- non-crystalline Si44Ge34S22: ML-r2SCAN with HSE06's shift (remark: a learned potential made the glass; this method failed a lab check) predicted optical band gap (Tauc) 1.04 eV
- Zr3Rh on amorphous Al2O3: ML-r2SCAN meta-GGA (remark: a learned potential made the glass) work of separation with slabs frozen at the interface geometry 3.40 J/m2
- Ta8Sn2P (C2/m): ML-r2SCAN meta-GGA formation energy per atom -0.19 eV per atom
- TiIr/InGaAs2(001) interface: ML-r2SCAN meta-GGA specific interfacial energy 0.73 J/m2
- GaP/InAlAs (In content 12.5%) heterojunction, pseudomorphic on GaAs(110): ML-HSE06 + spin-orbit coupling (remark: this method failed a lab check) conduction band lineup (In0.125Al0.875As measured from GaP) -0.01 eV
- MnNbP (Pnma): ML-r2SCAN meta-GGA (remark: without LO-TO splitting) top zone-centre optical mode 407 1/cm
- non-crystalline 18.8B2O3–36.2GeO2–29.5SiO2–15.4Al2O3 (mol%): ML-r2SCAN meta-GGA (remark: a learned potential made the glass) εs 4.99
- TmMoO4Cl (P-1): ML-r2SCAN meta-GGA electron effective mass m* 1.89 m0